Predictions of a model fitted to DFT for real and hypothetical materials (not calculations)

Formula	Symmetry	Case	Theory	Remark	Result
AlEr$_2$Ge$_2$(20$\bar{1}$)	C2/c, No. 15	-	ML-DFT (r2SCAN)	-	work function 3.84 eV
NbRh$_3$ on a ZnO(0001) substrate	-	-	ML-DFT (r2SCAN)	-	interface energy 1.23 J/m²
tetragonal TaAs(101)/bcc Cr(110) stack	-	-	ML-r2SCAN+rVV10	this method failed a lab check	work of separation 3.85 J/m²
Y2ZnSi2	P-4m2	(001) surface	ML-DFT (r2SCAN)	-	surface energy 1.21 J/m²
monoclinic Pt$_6$Si$_5$(001)/triclinic Fe$_3$Al$_2$Si$_3$(001) stack	-	-	ML-r2SCAN+rVV10	this method failed a lab check	work of separation 3.73 J/m²
melt-quenched amorphous Ga$_{35}$S$_4$Se$_{47}$Te$_{14}$	-	-	ML-hybrid DFT (HSE06)	a learned potential made the glass	predicted gap without tail states 2.13 eV
Re(0001)–SrF$_2$(111) interface	-	-	ML-r2SCAN+rVV10 with HSE06 band edges	-	electron barrier 3.38 eV
Ca$_4$Cd$_2$H$_{14}$Mg	P$\bar{6}$2m, No. 189	-	ML-r2SCAN+rVV10	-	formation energy -0.42 eV per atom